Crystal & Space group & System & Method & Remark & Result \\
\hline
tetragonal Gd$_2$MoO$_8$Ti & No. 82 & - & ML-DFT (r2SCAN) & - & bulk modulus 142 GPa \\
Tm$_2$ZnSb & P4/mmm, tetragonal & (221) surface plane & ML-DFT (r2SCAN) & - & work function 3.59 eV \\
LaPd$_2$Ni & Pnma, orthorhombic & (100) surface plane & ML-DFT (r2SCAN) & - & work function 2.81 eV \\
glassy (SiO$_2$)$_{0.731}$(Al$_2$O$_3$)$_{0.198}$(TiO$_2$)$_{0.072}$ & - & - & ML-DFT (r2SCAN) & a learned potential made the glass & formation energy per atom (ΔE$_f$) -2.98 eV/atom \\